# Values estimated by a neural network for materials that may not exist

| Compound | Space group | Functional | Remark | Result |
|---|---|---|---|---|
| C8H10N2O2 | P2_1, no. 4 | ML-r2SCAN meta-GGA | - | static permittivity 3.90 |
| P63/mmc PtSn(10-11) on P-3m1 Nd2O3(0001), fit 2 | - | ML-r2SCAN+rVV10 with HSE06 band edges | this method failed a lab check; 4f levels left out | electron barrier 2.46 eV |
| Co69Zr17Ge14 glass (at.%) | - | ML-r2SCAN meta-GGA | a learned potential made the glass | density 8.31 g/cm³ |
| MgAs2O4 | P4_2/mbc, no. 135 | ML-r2SCAN meta-GGA | - | static permittivity 7.6 |